# ML estimates (not calculations)

compound	symmetry	theory	work function Φ [eV]
(001) MoCaSr4N4 surface	I41/a, tetragonal	ML-r2SCAN meta-GGA	2.66